# Predictions of a model fitted to DFT for possibly hypothetical materials (not first-principles results)

triclinic Bi8InCu7O32 in P-1 by ML-r2SCAN+U → ρ 7.84 g cm⁻³
orthorhombic Ti2ZnNa2O6 in Fdd2 by ML-DFT (r2SCAN) → Debye temperature from the mean phonon frequency 665 K
Rb2NaFe3O6 in Cmc21 by ML-r2SCAN+U → predicted smallest valence-to-conduction band separation at the same k-point 3.23 eV
tetragonal Zr8Sr16Ca9O25Se2S14 in I4/mmm by ML-DFT (r2SCAN) → ρ 4.22 g cm⁻³
monoclinic Co3Ga6AlMg3 in C2/m by ML-DFT (r2SCAN) → 44 component of the elastic stiffness tensor in Voigt notation 52.4 GPa
tetragonal BaLi2S2 in I4/mmm by ML-DFT (r2SCAN) → predicted smallest valence-to-conduction band separation at the same k-point 2.63 eV
Ba2LaOsO6 in P212121 by ML-hybrid DFT (HSE06) → index of refraction 2.15
cubic PtScHfO in F-43m by ML-DFT (r2SCAN) → interband contribution to ε2 at 1.25 eV 18.4